A fitted model's guesses for materials that may not exist.

We ran ML-r2SCAN+U on In2 Mo4 Ni1 O10 in C2/m and found that its bulk modulus B is 145 GPa. When Bi6TiO8(NbO4)2 in C2 is calculated with ML-r2SCAN meta-GGA, the bulk modulus B is 79 GPa. When Pt5Re in Cmmm is calculated with ML-r2SCAN meta-GGA, the bulk modulus B is 282 GPa. When Dy3GaS6 in Cmc21 is calculated with ML-r2SCAN+rVV10, the bulk modulus B is 74 GPa. When Sn1 V3 in Cmcm is calculated with ML-r2SCAN meta-GGA, the bulk modulus B is 122 GPa. When Ga4 O7 Sr1 in Pmn21 is calculated with ML-r2SCAN meta-GGA, the bulk modulus B is 29 GPa. We ran ML-r2SCAN meta-GGA on In1 Sc4 Si3 in Pmm2 and found that its bulk modulus B is 94 GPa. We ran ML-r2SCAN meta-GGA on Pt6 Sb1 Ti1 in P4/mmm and found that its bulk modulus B is 223 GPa. We ran ML-r2SCAN meta-GGA on La2 Ra1 Rb6 S10 Sb2 in P-1 and found that its bulk modulus B is 26 GPa. We ran ML-r2SCAN meta-GGA on Ga4 Mg5 Pd1 in R-3m and found that its bulk modulus B is 61 GPa. We ran ML-r2SCAN meta-GGA on As1 La2 Pd3 in R-3m and found that its bulk modulus B is 101 GPa. When B2 Pt2 Ta1 in I4/mmm is calculated with ML-r2SCAN meta-GGA, the bulk modulus B is 288 GPa. We ran ML-r2SCAN meta-GGA on Fe4 Nb6 O45 V10 in Cmce and found that its bulk modulus B is 91 GPa. We ran ML-r2SCAN+U on Ra2PbO6F3 in C2221 and found that its bulk modulus B is 49 GPa. We ran ML-r2SCAN meta-GGA on Ca2 Rh9 Sb1 in P63/mmc and found that its bulk modulus B is 166 GPa. We ran ML-r2SCAN+rVV10 on Ba1 Te4 Y2 in Pnma and found that its bulk modulus B is 44 GPa.